compound	symmetry	method	phonon-limited resistivity at 300 K [μΩ cm]
CuCo2Ge2	No. 51	ML-GGA-PBEsol	11.9
Zn3Sn6O5	No. 38	ML-PBEsol + spin-orbit coupling	37.7
Sr5Mg3Mn9Si2Ge11	No. 191	ML-GGA-PBEsol	142
Cr3GaMo3As	No. 69	ML-r2SCAN meta-GGA	73
AgS2	No. 58	ML-r2SCAN meta-GGA	23.7
Ba8P5Se	No. 82	ML-GGA-PBEsol	180
YZn11Ga	No. 12	ML-GGA-PBEsol	11.3
MoGa2As4	No. 82	ML-PBEsol + spin-orbit coupling	82
SrIn2Bi2	Cmcm	ML-PBEsol + spin-orbit coupling	53
Ba2AlSbAs	No. 11	ML-r2SCAN meta-GGA	121
La3Ag3Zn	No. 12	ML-PBEsol + spin-orbit coupling	131
Y3S4	No. 65	ML-r2SCAN meta-GGA	26.1
Sm2Cu2Cd	No. 127	ML-GGA-PBEsol	51
Zr2MoCN2	No. 139	ML-r2SCAN meta-GGA	33.4
ordered Na1.2Li0.8Ge	No. 140	ML-r2SCAN meta-GGA	55
V4Co3NiGe11As	No. 156	ML-r2SCAN meta-GGA	63
Ti8In5AgC7	No. 160	ML-r2SCAN meta-GGA	23.1
MgTi9GaRh13Au3	No. 1	ML-r2SCAN meta-GGA	72
ScV2B6	No. 71	ML-r2SCAN meta-GGA	13.9
MoTc2Si	No. 123	ML-r2SCAN meta-GGA	23.8
CaRhIn5	No. 123	ML-r2SCAN meta-GGA	13.7
ZrFe2	No. 12	ML-r2SCAN meta-GGA	39.1
Y7Zn33Ir3Au3	No. 67	ML-r2SCAN meta-GGA	53
LaCu2AsN	No. 63	ML-r2SCAN meta-GGA	31.2